A fitted model's guesses for real and hypothetical materials (not calculations):

| formula | theory | unrelaxed work of adhesion [J m⁻²] |
|---|---|---|
| 1L MoTe₂/Rh(111) | ML-r2SCAN+rVV10 | 1.68 |
| 1L α-In₂Se₃ (octahedral In down)/HfTe₂ | ML-r2SCAN+rVV10 | 0.29 |
| 1L PbI₂/Co(0001) | ML-r2SCAN+rVV10 | 0.59 |
| 1L ZrSe₂/Rh(100) | ML-r2SCAN+rVV10 | 1.70 |
| 1L GeSe/RhTe₂ | ML-r2SCAN+rVV10 | 0.40 |
| 1L GaS/AuIn₂(111) | ML-r2SCAN+rVV10 | 0.28 |
| monolayer HfS2 on Ir(100) | ML-r2SCAN+rVV10 | 2.03 |
| 1L HfS₂/Ag(110) | ML-r2SCAN+rVV10 | 0.82 |
| 1L PtSe₂/Ag(110) | ML-r2SCAN+rVV10 | 0.93 |
| monolayer InSe on TiSe2 | ML-r2SCAN+rVV10 | 0.24 |
| monolayer PtSe2 on Rh(100) | ML-r2SCAN+rVV10 | 1.95 |
| 1L α-In₂Se₃ (octahedral In down)/Pd(100) | ML-r2SCAN+rVV10 | 2.12 |
| 1L WS₂/Ru(0001) | ML-r2SCAN+rVV10 | 1.48 |
| 1L MoSe₂/Pd(100) | ML-r2SCAN+rVV10 | 1.46 |
| 1L BiOBr/VSe₂ | ML-r2SCAN+rVV10 | 0.24 |
| 1L PtSe₂/IrO₂(110) | ML-r2SCAN+rVV10 | 0.77 |
| 1L arsenene/Ir(100) | ML-r2SCAN+rVV10 | 2.55 |
| 1L h-BN/Ni(100) | ML-r2SCAN+rVV10 | 0.83 |
| 1L arsenene/Sn(101) | ML-r2SCAN+rVV10 | 0.39 |
| 1L GeSe/Zn(101̄0) | ML-r2SCAN+rVV10 | 0.56 |
| monolayer InSe on Zn(0001) | ML-r2SCAN+rVV10 | 0.35 |
| monolayer MoTe2 on In(001) | ML-r2SCAN+rVV10 | 0.41 |
| 1L MoS₂/TiSe₂ | ML-r2SCAN+rVV10 | 0.28 |
| monolayer Bi2Te3 on TaC(100) | ML-r2SCAN+rVV10 | 0.67 |